We used a machine-learned model to estimate what the named method would give for every value below; these are not calculations or measurements. Some random noise has been added.

Evaluating the pair binding energy (neutral defects, energy cost of separating the pair) for the calcium–vacancy pair in silicon-I with surrogate HSE gives 3.2 eV.
Surrogate r²SCAN puts the relaxed separation work for the tungsten(110)/diniobium carbide (0001) interface with chromium impurities at 3.5e14 cm⁻² (remark: not checked against measurements) at about 4.2 J/m².
For a system consisting of the complex formed by a sulfur dopant on a selenium site and a platinum interstitial defect (S$_{Se}$–Pt$_{i}$) in 2H-tungsten(IV) selenide, the surrogate HSE binding energy for neutral defects (energy released on pairing) is 0.8 eV.
System: one scandium atom in an interstitial position at the plane of contact between yttrium monoselenide and silicon(100) (remark: an idealized interface); functional: surrogate r²SCAN; interfacial dopant segregation energy: -2.0 eV.
If surrogate r²SCAN is used for the interface between gallium(010) and thorium dioxide (110) containing 5.4e14 manganese atoms per square centimetre (remark: not checked against measurements), the resulting relaxed work of separation is 0.4 J/m².
This section concerns an interstitial hydrogen atom at the interface that SiGe(110) forms with V3Ge (remark: an idealized interface), whose segregation energy (minimum dopant energy over interface sites minus its energy within the semiconductor) in surrogate r²SCAN is -1.7 eV.
